Surrogate-model predictions

Calculations on NbAs2(10-1) [C2/m]/Ir3Si(101) [I4/mcm] with surrogate r²SCAN+rVV10 yield a work of separation of 2.7 J/m². With surrogate r²SCAN+rVV10, we obtain for WN(10-10) [P-6m2]/LaAsTe(001) [Pnma] (remark: this method failed a lab check: work of separation) a work of separation of 0.96 J/m². Calculations on YH2(111) [Fm-3m]/SnTe(100) [Fm-3m] with surrogate r²SCAN+rVV10 (remark: this method failed a lab check: work of separation) yield a work of separation of 1.25 J/m². Calculations on NdCd(110) [Pm-3m]/NdRhO3(100) [Pnma] with surrogate r²SCAN+rVV10 (remark: this method failed a lab check: work of separation) yield a work of separation of 3.81 J/m². Calculations on Mo(111) [Im-3m]/BaTiF6(10-10) [R-3m] with surrogate r²SCAN+rVV10 (remark: this method failed a lab check: work of separation) yield a work of separation of 0.74 J/m². With surrogate r²SCAN+rVV10, we obtain for ZnSnAs2(110) [I-42d]/InSe(0001) [P63/mmc] a work of separation of 0.19 J/m². With surrogate r²SCAN+rVV10, we obtain for Pt2Si(101) [I4/mmm]/W(111) [Pm-3n] a work of separation of 4.99 J/m². Calculations on Cr(100) [Im-3m]/ZnGa2Te4(100) [I-4] with surrogate r²SCAN+rVV10 (remark: this method failed a lab check: work of separation) yield a work of separation of 1.29 J/m². With surrogate r²SCAN+rVV10, we obtain for BaZrO3(100) [Pm-3m]/CaCO3(10-14) [R-3c] a work of separation of 0.91 J/m². With surrogate r²SCAN+rVV10, we obtain for Fe(110) [Im-3m]/Mo3Al2C(110) [P4132] a work of separation of 4.08 J/m². Calculations on Ta2Se(001) [P4/nmm]/FeP2(101) [Pnnm] with surrogate r²SCAN+rVV10 (remark: this method failed a lab check: work of separation) yield a work of separation of 0.58 J/m². Calculations on P4/mmm FePt(001) on P-6m2 TaN(11-20) with surrogate r²SCAN+rVV10 yield a work of separation of 4 J/m². Calculations on MoSi2(110) [I4/mmm]/ZnSe(111)B [F-43m] with surrogate r²SCAN+rVV10 (remark: this method failed a lab check: work of separation) yield a work of separation of 1.17 J/m². Calculations on Ca4Bi2O(001) [I4/mmm]/Rb2S(111) [Fm-3m] with surrogate r²SCAN+rVV10 yield a work of separation of 0.42 J/m². With surrogate r²SCAN+rVV10, we obtain for AlTi4N3(0001) [P63/mmc]/Sr4P2O(001) [I4/mmm] (remark: this method failed a lab check: work of separation) a work of separation of 1.39 J/m². With surrogate r²SCAN+rVV10, we obtain for P-3m1 Zr5Te6(11-20) on Pbcn V2C(110) a work of separation of 2.99 J/m².